Calculated results with some random noise added

Ge on Si's site next to interstitial H in β-Si3N4 [P63/m] was studied in approximate HSE06, where its neutral binding energy equals 0.79 eV.